Properties predicted by machine learning for known or invented materials (not calculations)

At the ML-r2SCAN+rVV10 level, amorphous Zn62Ni38 oxynitride with 50% N (remark: a learned potential made the glass) shows a Young's modulus of elasticity of 90 GPa. According to ML-DFT-r2SCAN, the RuNb4Hf (01-12) surface [P-3m1] has an electron work function of 4.16 eV. According to ML-r2SCAN+rVV10, amorphous Al-Ba-O-N (cation ratio Al:Ba = 59:41, N/(N+O) = 0.66) (remark: a learned potential made the glass) has an energy of formation ΔEf of -1.89 eV per atom. At the ML-DFT-HSE06 level, C6H10NdN3O11P2 [C2/c] (remark: 4f levels left out) shows an estimated bandgap energy of 5.12 eV. At the ML-HSE06 with spin–orbit coupling level, In0.25Al0.75As/In0.125Al0.625Ga0.25As0.375Sb0.625 on InP(001) (remark: this method failed a lab check) shows a valence band discontinuity ΔEv (positive if higher in the first layer) of -0.66 eV. At the ML-r2SCAN+rVV10 level, Y2C2Pd [Pnma] shows a B0 of 119 GPa. According to ML-DFT-PBEsol, FeNiMo2P4 [P2] has an estimated bandgap energy of 0.00 eV. At the ML-DFT-PBEsol level, EuNaSe2 [R-3m] shows an electrical resistivity at 300 K of 71 μΩ cm. At the ML-r2SCAN+rVV10 level, amorphous Ge–As–Se (27 at.% Ge, 42 at.% As and 31 at.% Se) (remark: a learned potential made the glass) shows an energy of formation ΔEf of -0.02 eV per atom. At the ML-r2SCAN+rVV10 level, a dilute Mn solute in P [Cmce] shows a solution energy relative to the elemental solute of 0.64 eV. At the ML-DFT-r2SCAN level, Ti3ZrBeS8 [R-3m] shows an E_form of -1.52 eV per atom. According to ML-DFT-r2SCAN, amorphous Si0.35Al0.34Ta0.31Ox (remark: a learned potential made the glass) has an estimated Eg including tail states of 3.76 eV. At the ML-DD-RSH-CAM level, a substitutional N impurity at the S site (N_S) in Ga2CuAsS2 [I-4m2] (remark: further charges may be stable) shows an ε(0/-) − Ev of 1.03 eV. At the ML-r2SCAN+rVV10 level, Al(100)/single-layer Bi2Se3 shows an unrelaxed separation energy per unit area of 0.55 J/m². According to ML-DFT-r2SCAN, GaPt4Ba2Ge3 [P-4m2] has a modulus of elasticity in shear of 23.1 GPa. According to ML-DFT-r2SCAN, ZrScLa2P4 [P2/m] has a B0 of 96 GPa. According to ML-r2SCAN+rVV10, Cu2Th [P6/mmm] has an E_form of -0.16 eV per atom. According to ML-r2SCAN+rVV10, the Pd2NiBa6 (010) surface [C2/m] has an electron work function of 2.34 eV. According to ML-r2SCAN+rVV10, amorphous Zr-Hf-La-O-N (cation ratio Zr:Hf:La = 71:18:11, N/(N+O) = 0.35) (remark: a learned potential made the glass) has a Young's modulus of elasticity of 139 GPa. At the ML-PBEsol with spin–orbit coupling level, MgZn2-type Mg2Yb shows an electrical resistivity at 300 K of 16.4 μΩ cm. At the ML-r2SCAN+rVV10 level, amorphous La57Zr33Al10 oxide (remark: a learned potential made the glass) shows a dens. of 5.77 g/cm3. At the ML-DFT-PBEsol level, ZrAlGa3CaN6 [P21/c] shows an εs of 17.0. According to ML-DFT-r2SCAN, NbNaKOCl5 [Pna21] has an εs of 6.36. At the ML-r2SCAN+rVV10 with HSE06 band edges level, Pt(110)/single-layer PtTe2 (remark: this method failed a lab check) shows an electron injection barrier of 1.02 eV.